Estimates from a network trained on simulations for materials that may not exist (not first-principles results):

| Formula | Symmetry | System | Theory | Ionization potential (IP) [eV] |
|---|---|---|---|---|
| CdAgF₃ | No. 62 | (101) slab, from the bulk band edges | ML-DFT (r2SCAN) | 6.58 |
| MgGa2SiP4 | Pmn21 | (010) surface, from the bulk band edges | ML-DFT (r2SCAN) | 5.50 |